# Learned estimates of DFT results for materials that may not exist (not first-principles results)

According to ML-r²SCAN, Sc4AgAs3(104) surface (space group P4/mmm) has a specific surface energy of 0.81 J/m^2.

According to ML-r²SCAN+rVV10 with HSE06 band edges, the tetragonal Ba2ZnN2 (110)/cubic CaSe (100) heterointerface has a barrier height for holes going from Ba2ZnN2 to CaSe of 0.17 eV.

At the ML-r²SCAN level, zirconium in platinum at 600 K shows a free energy change per solute atom on segregation from the bulk to grain boundaries of -0.18 eV.

At the ML-r²SCAN+rVV10 level, Ir(001) on MoSi2(110) (molybdenum disilicide structure) (remark: this method failed a lab check) shows a separation work of 5.47 J/m^2.

According to ML-r²SCAN with HSE06 band edges, the interface between TiNi2Ga and Ge (110) (remark: this method failed a lab check) has an n-type Schottky barrier of 0.41 eV.

At the ML-r²SCAN+U level, Mn2HfTaS8 (space group Cmmm) shows a shear elastic modulus of 23.9 GPa.

At the ML-HSE06 level, AgGaS2(01-15) surface (space group R-3m) (from the bulk band edges) shows a VBM depth below vacuum of 6.09 eV.

At the ML-r²SCAN level, BaCdSeO (space group I4/mcm) shows a bulk modulus B_0 of 55 GPa.

According to ML-r²SCAN, a Zn3Nb/a-HfO2 gate stack (remark: a learned potential made the glass) has a rigid work of separation of 1.16 J/m^2.

According to ML-r²SCAN with HSE06 band edges, the interface between NbNi3 and Si (001), with Sc segregated at the interface (remark: this method failed a lab check) has an n-type Schottky barrier of 0.41 eV.

According to ML-HSE06+SOC, the Al0.875Ga0.125As0.0625Sb0.9375/GaAsSb (37.5% Sb) heterojunction, pseudomorphic on InP(001) (remark: this method failed a lab check) has a barrier height for holes going from Al0.875Ga0.125As0.0625Sb0.9375 to GaAs0.625Sb0.375 of 0.06 eV.

According to ML-r²SCAN, LaIrGaN (space group P4/nmm) has a shear elastic modulus of 56 GPa.

At the ML-r²SCAN+rVV10 level, the monolayer ZrS3/TaN (110) interface shows an unrelaxed W_sep of 4.91 J/m^2.

At the ML-r²SCAN level, Hf2VIn (space group P4/mmm) shows an intraband plasma frequency of 2.72 eV.

According to ML-r²SCAN, C12H8CoCuN8O4 (space group C2/c) has an average linear thermal expansivity at T = 300 K of 15.5 ppm/°C.

According to ML-r²SCAN, Ta11TiNb5BPb (space group Cmmm) (remark: without LO-TO splitting) has a top zone-centre optical mode of 427 cm⁻¹.

According to ML-r²SCAN, N and Ti on each other's sites in Ti2V2NO6 (space group R3m) (charge: 0) has a formation energy of a pair of neighbouring anti-site defects of 7.01 eV.

At the ML-HSE06 level, Cs2Mg3SiP4 (space group Ibam) shows an estimated E_g of 2.18 eV.

At the ML-r²SCAN level, C and Ru on each other's sites in Ru7C (space group P21) (charge: 0) shows a formation energy of a pair of neighbouring anti-site defects of 5.02 eV.

At the ML-r²SCAN level, Sr2Ir2In (space group Immm) shows an enthalpy of formation of -0.40 eV per atom.

According to ML-r²SCAN, the interface between TaPt3 and Si (110) has a γ_int of 0.18 J/m^2.

At the ML-r²SCAN level, oxygen in nickel at 500 K shows a free energy change per solute atom on segregation from the bulk to grain boundaries of -1.32 eV.

According to ML-r²SCAN, amorphous Ga2O3-doped GeO2 (19.8 mol% Ga2O3) (remark: a learned potential made the glass) has a dielectric constant κ (static) of 7.7.

According to ML-r²SCAN+rVV10, Cd5TeSe4 (space group R3m) has an estimated E_g of 0.35 eV.